Output of a DFT surrogate

We ran ML-r²SCAN on HfZrIr4Zn2 [P4/mmm] and found that its formation energy is -0.79 eV per atom. We ran ML-r²SCAN on a (010) slab of C16H38N4O4 [P-1] (from the bulk band edges) and found that its ionization potential is 5.50 eV. When F on Te's site in InSiTe [R-3m] is calculated with ML-DD-RSH-CAM (remark: further charges may be stable), the transition level above valence band (+1/0) is 0.50 eV. When Y2Ni2O7 [Fdd2] is calculated with ML-r2SCAN+rVV10, the mean lattice thermal conductivity with one isotope of each element at 300 K by the Boltzmann equation in r2SCAN is 7.1 W/(m K). When Zn2SrO3 [Cmc21] is calculated with ML-r²SCAN, the mean lattice thermal conductivity with one isotope of each element at 300 K by the Boltzmann equation in r2SCAN is 4.9 W/(m K). We ran ML-r²SCAN on Bi18Ba5As12O5 [P4bm] and found that its shear modulus is 14.1 GPa. When the interface between TiGa3 and SiGe(001) is calculated with ML-r²SCAN, the interface energy is 1.08 J/m². When Pm-3m KHgF3(100) on Fd-3m ScNi2(110) is calculated with ML-r2SCAN+rVV10 (remark: this method failed a lab check), the work of separation is 4.37 J/m². When As at the Se position (As_{Se}) in FeSbSe [P21/c] (at the chemical potential limit most favorable to the defect) is calculated with ML-r2SCAN with HSE06 band edges (remark: further charges may be stable), the formation energy with Fermi level in mid gap is 0.26 eV. We ran ML-r2SCAN with HSE06 band edges on Li at the Zn position (Li_{Zn}) in ZnTa2O6 (zinc tantalate) [P42/mnm] (at the chemical potential limit most favorable to the defect) (remark: further charges may be stable) and found that its formation energy with Fermi level in mid gap is 0.05 eV. We ran ML-r2SCAN with HSE06 band edges on the interface between diruthenium phosphide and diamond(001) (remark: this method failed a lab check) and found that its electron barrier is 4.50 eV. We ran ML-r2SCAN+rVV10 with HSE06 band edges on F-43m GaSb(111)A on P-1 In4Sn3O12(001) and found that its valence offset (film less substrate) is 3.30 eV.